A fitted model's guesses for possibly hypothetical materials (not simulated directly)

ML-r2SCAN+D4 predicts that the (100) surface of NaAuGe2Cl6 (Pa-3) has an ionization energy of 7.5 eV.